Machine-learning estimates, not calculations

h-BN, Mg–I complex (Mg$_{B}$–I$_{N}$); ML-HSE06 (remark: shallow levels aren't counted); transition level above valence band (0/-1) 4.64 eV
SiGe [F-43m], Co migration by the interstitial mechanism, ordered zinc-blende, charge 0; ML-estimated r²SCAN; migration barrier 0.42 eV
HfO$_{2}$ [Pca2$_{1}$], Ru interstitial migration, polar orthorhombic, charge state +2; ML-predicted HSE06; migration barrier 3.26 eV
O$_{4}$SiZr [I4$_{1}$/amd], Sr–Mg complex (Sr$_{Si}$–Mg$_{Si}$); surrogate HSE06; binding energy (positive if they attract) (between neutral defects) 1.88 eV
alpha-quartz GeO$_{2}$, Li–N complex (Li$_{i}$–N$_{O}$); ML-HSE06; binding energy (positive if they attract) (between neutral defects) 3.19 eV
α-quartz O$_{2}$Si, Te–Te complex (Te$_{O}$–Te$_{O}$); ML-predicted HSE06; binding energy (positive if they attract) (Te_O(0) + Te_O(0) → Te_O–Te_O(0)) 0.58 eV
O$_{2}$Zr [P4$_{2}$/nmc], Pt interstitial migration, tetragonal, charge state +2; estimated r²SCAN; migration barrier 2.3 eV
zinc-blende InP [F-43m], Hf on In's site next to interstitial Co; estimated HSE06; binding energy (positive if they attract) (Fermi level at the conduction band's bottom) -0.28 eV
GaAs [F-43m], Cl migration by the vacancy mechanism, zinc-blende, on As's site, paired with a vacancy of As, charge +3; surrogate r²SCAN; migration barrier 2.43 eV
diamond cubic Si [Fd-3m], Te on Si's site next to interstitial K; ML-predicted HSE06 (remark: shallow levels aren't counted); transition level below conduction band (+3/+2) 0.9 eV
wurtzite AlN [P63mc], Br on N's site next to Sn on Al's site; ML-HSE06; binding energy (positive if they attract) (Fermi level at mid-gap) -1.39 eV
alpha-Al$_{2}$O$_{3}$ [R-3c], Ti–Sr complex (Ti$_{Al}$–Sr$_{Al}$); surrogate HSE06; binding energy (positive if they attract) (Sr_Al(-1) + Ti_Al(-1) → Sr_Al–Ti_Al(-2)) -0.31 eV
TeZn [F-43m], Hf interstitial migration, zinc-blende, charge state +2; ML-r²SCAN; migration barrier 1.57 eV
Ge [Fd-3m], Hf interstitial migration, diamond-cubic, charge state +2; ML-predicted r²SCAN; migration barrier 1.46 eV
CSi [F-43m], diffusion of the Cl$_{C}$-V$_{C}$ complex, 3C, charge state +1; surrogate r²SCAN; migration barrier 4.42 eV
2H-WS2 [P63/mmc], F on S's site next to interstitial H; estimated HSE06 (remark: shallow levels aren't counted); transition level above valence band (+2/0) 0.16 eV
β-Ga$_{2}$O$_{3}$ [C2/m], C–S complex (C$_{i}$–S$_{O}$); ML-predicted HSE06; binding energy (positive if they attract) (S_O(0) + C_i(+2) → S_O–C_i(+2)) -0.02 eV
wurtzite GaN [P6$_{3}$mc], La–As complex (La$_{Ga}$–As$_{N}$); estimated HSE06 (remark: shallow levels aren't counted); transition level above valence band (+3/+2) 0.08 eV
zinc-blende SeZn, Li–Ga complex (Li$_{Zn}$–Ga$_{Zn}$); surrogate HSE06; binding energy (positive if they attract) (Fermi level at mid-gap) 0.44 eV
wurtzite BeO [P6$_{3}$mc], N–vacancy complex (N$_{i}$–V$_{Be}$); ML-estimated HSE06; binding energy (positive if they attract) (between neutral defects) 5.05 eV
hexagonal La$_{2}$O$_{3}$ [P-3m1], Li–Al complex (Li$_{La}$–Al$_{La}$); surrogate HSE06; binding energy (positive if they attract) (Al_La(0) + Li_La(0) → Al_La–Li_La(0)) 0.52 eV
CuAu-type In$_{0.5}$Ga$_{0.5}$As, Si–N complex (Si$_{In}$–N$_{As}$), ordered alloy; surrogate HSE06 (remark: shallow levels aren't counted); transition level above valence band (+1/-1) 0.59 eV
GaInO$_{4}$Zn [P2/m], Bi interstitial migration, ordered crystalline, charge state +5; surrogate r²SCAN; migration barrier 2.09 eV
O$_{3}$Sc$_{2}$ [Ia-3], diffusion of the Hf$_{Sc}$-V$_{Sc}$ complex, bixbyite, charge state -2; ML-estimated HSE06; migration barrier 3.2 eV